Rough figures, taken from calculations and perturbed at random.

Estimated three-dimensional migration energy for N(i) migration in hcp titanium (approximate r2SCAN): about 2.13 eV.
Within approximate r2SCAN, the three-dimensional migration energy for Sn(i) migration in ordered zincblende Si0.5Ge0.5 (charge state 0) comes to 0.47 eV.
[approximate r2SCAN] The three-dimensional migration energy for the Ag–vacancy pair moving on the Rh sublattice in fcc rhodium is 1.69 eV.
Estimated migration energy (Em) parallel to [2 1 1] for Pt(i) migration in rhombohedral lithium tantalate (charge state 0) (approximate HSE06): 0.60 eV.
The predicted three-dimensional migration energy for the Ti–vacancy pair moving on the Ca sublattice in fluorite-type calcium fluoride (charge state 0), using approximate r2SCAN, is 1.5 eV.
Using approximate HSE06, we find that the migration energy (Em) parallel to [0 0 1] for Mo(i) migration in rutile germanium dioxide (charge state +2, unpaired electrons: 2) is 1.53 eV.
The approximate r2SCAN number for the three-dimensional migration energy of Hf(i) migration in rhombohedral lanthanum aluminate (charge state +4) (remark: In r2SCAN a form with the displaced host atom further from the guest, or the host further rearranged, lies up to 0.5 eV below the lowest compact form) is 2.89 eV.
The table lists the approximate r2SCAN migration energy (Em) parallel to [0 0 1] for Sn(i) migration in zircon-type ZrSiO4 (charge state 0) as about 0.8 eV.
Within approximate HSE06, the three-dimensional migration energy for S migration by the vacancy mechanism in SiC (F-43m, 3C, on Si's site, paired with a vacancy of Si, charge +1, unpaired electrons: 1) comes to about 6.1 eV.
Estimated migration energy (Em) parallel to [1 0 0] for H(i) migration in polar orthorhombic hafnium oxide (charge state -1) (approximate HSE06): about 0.80 eV.
System: Cr(i) migration in tetragonal strontium titanate (charge state +2, unpaired electrons: 4) (remark: The search reached its limit of time before it had tried every likely hop, so a lower path is likelier than usual; The lowest form's or the saddle's largest moves, in the smaller cell and then in HSE06, add up to over 0.8 Å, so HSE06's value is less sure); functional: approximate r2SCAN; three-dimensional migration energy: 1.3 eV.
The three-dimensional migration energy that approximate HSE06 assigns to the N–vacancy pair moving on the P sublattice in zincblende indium phosphide (charge state -1) is about 1.67 eV.
When Ti(i) migration in garnet YAG (charge state +4) (remark: In r2SCAN a form with the displaced host atom further from the guest, or the host further rearranged, lies up to 0.2 eV below the lowest compact form) is treated with approximate HSE06, the three-dimensional migration energy is about 1.70 eV.
If you need the migration energy (Em) parallel to [0 0 1] for As(i) migration in orthorhombic disilicon dinitride oxide (charge state -1), approximate r2SCAN gives about 0.6 eV.
Applied to F(i) migration in ordered zincblende In0.5Ga0.5As (charge state -1) (remark: The lowest form's or the saddle's largest moves, in the smaller cell and then in HSE06, add up to over 0.8 Å, so HSE06's value is less sure), approximate HSE06 gives the (0 0 1) in-plane migration barrier as about 0.39 eV.
The approximate HSE06 data give the three-dimensional migration energy for K migration by the interstitial mechanism in ZnTe (F-43m, zinc-blende, charge +1) (remark: The lowest form's or the saddle's largest moves, in the smaller cell and then in HSE06, add up to over 0.8 Å, so HSE06's value is less sure) as about 1.31 eV.
